ML-hybrid DFT (HSE06) gives trigonal K$_{2}$SeO$_{3}$ (P-3m1) an estimated E$_{g}$ of 5.78 eV. ML-hybrid DFT (HSE06) predicts that orthorhombic Cs$_{3}$InTe$_{3}$ (Cmce) has an estimated E$_{g}$ of 2.44 eV. ML-hybrid DFT (HSE06) gives monoclinic C$_{8}$H$_{4}$N$_{16}$O$_{2}$ (P2$_{1}$/c) an estimated E$_{g}$ of 3.49 eV. ML-hybrid DFT (HSE06) predicts that cubic Ca$_{4}$Mo$_{6}$O$_{19}$ (I23) has an estimated E$_{g}$ of 1.03 eV. ML-hybrid DFT (HSE06) gives orthorhombic Zr(GeN$_{2}$)$_{2}$ (Pbcn) an estimated E$_{g}$ of 3.00 eV. ML-DD-r²SCANH gives orthorhombic Cu$_{2}$B$_{3}$OF$_{9}$ (Pnma) an estimated E$_{g}$ of 6.72 eV. ML-hybrid DFT (HSE06) predicts that monoclinic H$_{30}$Pd$_{3}$C$_{14}$N$_{10}$Cl$_{6}$ (P2$_{1}$/c) has an estimated E$_{g}$ of 3.46 eV. ML-hybrid DFT (HSE06) gives MnAu2 (C2/m) an estimated E$_{g}$ of 0.00 eV. ML-hybrid DFT (HSE06) predicts that tetragonal Sr$_{2}$WO$_{4}$ (P4$_{2}$/mbc) has an estimated E$_{g}$ of 0.82 eV. an ML model of an optimally tuned hybrid gives orthorhombic LiScSiO$_{4}$ (Pnma) an estimated E$_{g}$ of 8.31 eV. ML-hybrid DFT (HSE06) predicts that AgMnPO4 (P21/c) has an estimated E$_{g}$ of 3.29 eV. ML-hybrid DFT (HSE06) gives tetragonal Nd$_{7}$ScFe$_{4}$Cu$_{28}$P$_{26}$ (P-4) (remark: 4f levels left out) an estimated E$_{g}$ of 0.00 eV. ML-hybrid DFT (HSE06) predicts that triclinic C$_{8}$H$_{10}$Br$_{2}$Cl$_{4}$N$_{6}$O$_{2}$Sn (P-1) has an estimated E$_{g}$ of 3.84 eV. ML-hybrid DFT (HSE06) predicts that triclinic Al$_{3}$TlGaAg$_{3}$F$_{16}$ (P1) has an estimated E$_{g}$ of 4.67 eV. ML-DD-r²SCANH with spin-orbit coupling predicts that monoclinic VMo$_{3}$O$_{10}$ (P2/m) has an estimated E$_{g}$ of 1.03 eV. ML-hybrid DFT (HSE06) gives tetragonal KAlSe$_{2}$ (I-42d) an estimated E$_{g}$ of 3.68 eV. ML-hybrid DFT (HSE06) gives orthorhombic Zn$_{3}$O$_{2}$S (Cmc2$_{1}$) an estimated E$_{g}$ of 2.60 eV. ML-hybrid DFT (HSE06) predicts that rhombohedral Hf$_{2}$B$_{3}$Sb$_{9}$Te$_{21}$ (R3m) has an estimated E$_{g}$ of 0.69 eV. ML-hybrid DFT (HSE06) predicts that CaCoPtIn (C2/m) has an estimated E$_{g}$ of 0.00 eV. ML-hybrid DFT (HSE06) gives ScMn4P2 (P42/mnm) an estimated E$_{g}$ of 0.00 eV. ML-hybrid DFT (HSE06) gives monoclinic Cs$_{3}$RbBi$_{2}$O$_{5}$ (Cm) an estimated E$_{g}$ of 3.95 eV. ML-hybrid DFT (HSE06) predicts that trigonal Sr$_{3}$SbZn$_{2}$O$_{9}$ (P-3m1) has an estimated E$_{g}$ of 0.00 eV. ML-hybrid DFT (HSE06) gives trigonal RbLuW$_{2}$O$_{8}$ (P312) an estimated E$_{g}$ of 5.53 eV. ML-hybrid DFT (HSE06) predicts that trigonal ThHSF (P3m1) has an estimated E$_{g}$ of 4.01 eV. ML-hybrid DFT (HSE06) predicts that hexagonal AuRhS$_{2}$ (P6$_{3}$/mmc) has an estimated E$_{g}$ of 1.61 eV. ML-hybrid DFT (HSE06) gives monoclinic Ag$_{2}$NiN$_{2}$F$_{4}$ (P2/m) an estimated E$_{g}$ of 3.27 eV. ML-hybrid DFT (HSE06) predicts that rhombohedral LuSi$_{3}$ (R-3m) has an estimated E$_{g}$ of 0.00 eV. ML-hybrid DFT (HSE06) predicts that monoclinic ZnTe$_{2}$ (P2$_{1}$/c) has an estimated E$_{g}$ of 1.25 eV. ML-hybrid DFT (HSE06) predicts that TlInAl2Cl8 (Imm2) has an estimated E$_{g}$ of 4.99 eV. ML-hybrid DFT (HSE06) gives trigonal Au$_{3}$SeF (P-3m1) an estimated E$_{g}$ of 0.23 eV. ML-hybrid DFT (HSE06) predicts that orthorhombic La$_{4}$SiCN$_{4}$ (Cmc2$_{1}$) has an estimated E$_{g}$ of 0.74 eV. ML-hybrid DFT (HSE06) predicts that rhombohedral Ba$_{6}$Ga$_{4}$Si$_{2}$Ru$_{2}$SO$_{15}$ (R-3) has an estimated E$_{g}$ of 2.03 eV.